Machine-learning estimates, not calculations

h-BN in No. 194, complex of a substitutional Ba impurity at the B site and a substitutional In impurity at the B site by estimated hybrid DFT (HSE06) (remark: shallow levels aren't counted) → ε(+/0) − Ev 1.85 eV
monoclinic HfO2 in P21/c, interstitial Cu next to interstitial Li by ML-predicted hybrid DFT (HSE06) → Eb for Cu_i^- + Li_i^- ⇌ (Cu_i–Li_i)^2- (positive if bound) 0.32 eV